These calculated values have been blurred a little, so none is exact.

[approximate r²SCAN] The segregation free energy at grain boundaries (ΔF_seg) for Tl-doped hcp-Co at 400 K is about -0.5 eV.
Approximate r²SCAN predicts the segregation free energy at grain boundaries (ΔF_seg) for tin in rhodium at 400 K to be about -0.4 eV.
Modelling manganese in nickel at 750 K with approximate r²SCAN, one finds that the segregation free energy at grain boundaries (ΔF_seg) is -0.1 eV.
The approximate r²SCAN result for the segregation free energy at grain boundaries (ΔF_seg) of potassium in cobalt at 400 K is about -2.50 eV.
When palladium in rhodium at 450 K is treated with approximate r²SCAN, the segregation free energy at grain boundaries (ΔF_seg) is -0.4 eV.
What does approximate r²SCAN give for the segregation free energy at grain boundaries (ΔF_seg) of Y in Al at 600 K? -0.94 eV.
